Rough figures, taken from calculations and perturbed at random.

[approximate hybrid DFT (HSE06)] The transition level ε(5+/2+) measured down from the CBM for N replacing O (N_O) in hafnon (HfSiO4) (remark: N_O(+5) may not be converged; the host may rearrange around N_O(+5)) is about 6.13 eV.
We consider the Ti–Sr complex (Ti_Hf–Sr_Hf) in ordered Hf0.5Zr0.5O2 (Pc, No. 7, an ordered alloy) (remark: the host may rearrange around Sr_Hf–Ti_Hf(+1); a lower state of Sr_Hf–Ti_Hf(+1) may be missing; the host may rearrange around Sr_Hf–Ti_Hf(0)), for which the approximate hybrid DFT (HSE06) transition level ε(+/0) measured down from the CBM is about 5.3 eV.
For reference, the approximate hybrid DFT (HSE06) transition level ε(+/0) measured down from the CBM for a B-vacancy complex (Va_C–B_C) in diamond (C) is about 4.81 eV.
Turning to Re on Mo's site next to a vacancy of Mo in 2H-MoS2 (P63/mmc), the approximate hybrid DFT (HSE06) transition level ε(-/2-) measured down from the CBM amounts to about 0.83 eV.
Approximate hybrid DFT (HSE06) predicts the transition level ε(0/-) measured down from the CBM for a F interstitial (F_i) in m-HfO2 (remark: the host may rearrange around F_i(0); F_i can rearrange into a lower defect) to be 4.9 eV.
If you need the transition level ε(-/2-) measured down from the CBM for B on C's site next to B on Si's site in 4H-SiC (P63mc), approximate hybrid DFT (HSE06) gives about 1.3 eV.
If you need the transition level ε(0/2-) measured down from the CBM for Sc on Zr's site next to interstitial H in monoclinic ZrO2 (P21/c), approximate hybrid DFT (HSE06) gives about 1.2 eV.
For the vacancy–Sn complex (Va_Ga–Sn_In) in InGaZnO4 (P2/m, No. 10, an ordered alloy), we find the approximate hybrid DFT (HSE06) transition level ε(-/2-) measured down from the CBM to be 1.6 eV.
For reference, the approximate hybrid DFT (HSE06) transition level ε(+/0) measured down from the CBM for the Zn–W complex (Zn_Ga–W_In) in InGaZnO4 (P2/m, No. 10, an ordered alloy) is about 0.00 eV.
When the H–Sb complex (H_i–Sb_Si) in zinc-blende Si0.5Ge0.5 (F-43m, No. 216, an ordered alloy) (remark: Sb_Si–H_i(0) can rearrange into a lower defect; Sb_Si–H_i can rearrange into a lower defect) is treated with approximate hybrid DFT (HSE06), the transition level ε(2+/0) measured down from the CBM is 1.0 eV.
In approximate hybrid DFT (HSE06), the transition level ε(-/2-) measured down from the CBM associated with the H–vacancy complex (H_i–Va_Al) in AlN is about 2.93 eV.
Within approximate hybrid DFT (HSE06), the transition level ε(+/0) measured down from the CBM for the S–Ge complex (S_C–Ge_C) in C (Fd-3m, No. 227) comes to about 1.7 eV.
For the Cu–La complex (Cu_i–La_Al) in corundum (Al2O3) (remark: La_Al–Cu_i(+2) is lower with its parts further apart), the approximate hybrid DFT (HSE06) transition level ε(2+/+) measured down from the CBM is about 5.4 eV.
Modelling N replacing O (N_O) in anatase (TiO2) with approximate hybrid DFT (HSE06), one finds that the transition level ε(5+/-) measured down from the CBM is 1.71 eV.
